Estimated by a model fitted to DFT

estimated r2SCAN+rVV10 gives bcc niobium (100) grown on layered antiperovskite Na₄OI₂ (001) (remark: this method failed a lab check: work of separation) an interface separation energy of 0.53 J/m2.
estimated r2SCAN+rVV10 predicts that hexagonal Ti₂GaC (0001) grown on orthorhombic calcium zirconate (100) (remark: this method failed a lab check: work of separation) has an interface separation energy of 2.56 J/m2.